Approximate values: calculated results with some random noise added.

Question: For aluminum incorporated on the silicon sublattice next to an interstitial hydrogen atom in zircon-type HfSiO4, what is the pairing energy (positive means attraction) for neutral pair from neutral constituents in approximate HSE06 hybrid DFT? Answer: 6.32 eV.
Property: partitioning energy (bulk Ge minus bulk Si); system: Br as an interstitial at the interface of Ge on Si(111) (1.95×10¹⁴ per cm²) (remark: another sort of site lies lower); approximate HSE06 hybrid DFT value: -0.38 eV.
Applied to P-4m2 CdZnTe2(001) [zincblende (100)] on Pca21 PtGeSe(010), approximate r²SCAN+rVV10 gives the interface separation energy as about 0.37 J/m^2.
We consider vacancy-mediated strontium diffusion on the zirconium sublattice in monoclinic ZrO2 (P21/c, monoclinic, charge state -6) (remark: The guest and the vacancy have formal charges of one sign, so they may repel, and be kept together only by the definition), for which the approximate r2SCAN meta-GGA migration barrier E_m in the [0 1 0] direction is 2.55 eV.
Density functional theory with approximate r2SCAN meta-GGA puts the lowest total energy found for defects 3.61 Å apart minus that of the nearest pair in the +1 charge state for Y on Zr's site next to a vacancy of O in monoclinic ZrO2 (P21/c) at 0.11 eV.
As for a cubic Laves phase YPt2 (100)/SiO2 (001) (I-42d) stack (remark: this method failed a lab check: a barrier's change between two metals on one substrate), the n-type Schottky barrier with approximate r²SCAN+rVV10 with HSE06 band edges comes out at 2.1 eV.
Based on approximate r2SCAN meta-GGA, the monovacancy formation energy for vacancy-mediated rhenium diffusion on the nickel sublattice in cubic Ni (Fm-3m, fcc) is estimated at 1.65 eV.
The approximate r2SCAN meta-GGA functional places the ΔG_seg (bulk → GB) for Mo dissolved in Rh at 500 K at -0.04 eV.
This section concerns carbon incorporated on the nitrogen sublattice next to calcium incorporated on the aluminum sublattice in 2H-AlN (remark: C_N–Ca_Al(+4) may not be converged), whose metastable charge-state transition level (4+/3+) referenced to the VBM in approximate HSE06 hybrid DFT is 1.03 eV.
Going by approximate HSE06 hybrid DFT, the pairing energy (positive means attraction) for neutral pair from neutral constituents for chlorine incorporated on the tellurium sublattice next to nitrogen incorporated on the tellurium sublattice in cubic ZnTe (F-43m) should be 2.50 eV.
For the minimum segregation energy for Sr dissolved in Al at 500 K, the approximate r2SCAN meta-GGA value is -2.23 eV.
